ML-HSE06 hybrid DFT gives Ni3AlC2 (P6_3/mmc, no. 194) an estimated band-gap energy of 0.0 eV.
ML-r2SCAN, quasi-harmonic to first order gives Hf2CN (P6_3/mmc, no. 194) a mean linear thermal expansion coefficient at 300 K from r2SCAN of 6 ppm/°C.
ML-HSE06 hybrid DFT predicts that cesium tetrafluoroantimonate(III) (CsSbF4) (P2_1/c, no. 14) has an estimated band-gap energy of 5.7 eV.
ML-r2SCAN meta-GGA gives Au4GaP10 (R3m) (remark: without LO-TO splitting) a maximum zone-center phonon frequency (no LO-TO splitting) of 475 cm⁻¹.
ML-RPBE gives the (11-21) surface plane of Sr3Ag2In3 (P-62m, no. 189) an adsorption energy of atomic carbon at the GGA-RPBE level of 3.6 eV.
ML-r2SCAN meta-GGA predicts that Zr3PdAl3Ga2 (P-62m) has a bare plasma frequency ω_pl of 2.7 eV.
ML-r2SCAN+rVV10 predicts that CdTe2 (Pbca) has a compression modulus of 42 GPa.
ML-r2SCAN meta-GGA gives the (110) surface plane of GaSn4 (Ccce, no. 68) a r2SCAN-calculated carbon adsorption energy ΔE_C of 4.1 eV.
ML-r2SCAN+rVV10 with HSE06 band edges predicts that the MoS2(0001) [R3m]/BaS(100) [Fm-3m] heterointerface has a valence band offset ΔE_v (positive if lower in BaS) of -0.2 eV.
ML-r2SCAN+rVV10 predicts that Al2O3-SrO glass (molar ratio 52.7:47.3) (remark: a learned potential made the glass) has a Young's modulus (Y) of 91 GPa.
ML-r2SCAN meta-GGA predicts that MoGe3 (Cmcm, no. 63) has a compression modulus of 133 GPa.
ML-r2SCAN meta-GGA predicts that the (221) surface plane of Mn3Pt5 (Cmmm, no. 65) has an energy of adsorption of CO (r²SCAN meta-GGA) of -1.7 eV.
ML-HSE06 + SOC predicts that the Ge0.5625Si0.4375/Al0.4375In0.5625P heterojunction on a (001) Ge substrate (remark: this method failed a lab check) has a valence band offset ΔE_v (positive if lower in In0.5625Al0.4375P) of 0.9 eV.
ML-r2SCAN meta-GGA gives PtGe2 in contact with ZnTe(001) an interface energy per unit area of 0.8 J m⁻².
ML-r2SCAN meta-GGA predicts that RaPdCuGe2 (I-4m2) has a formation energy per atom of -0.4 eV per atom.
ML-r2SCAN+rVV10 with HSE06 band edges gives the C(0001) [P6_3/mmc]/Y2MoO6(110) [C2/c] interface (remark: this method failed a lab check) an E_c − E_F at the interface of 0.5 eV.